Q: What does ML-r²SCAN+rVV10 give for Sb4Se7Sn (P-3m1) (remark: without LO-TO splitting)?
A: The highest phonon wavenumber at q = 0 (without LO–TO splitting) is 205 1/cm.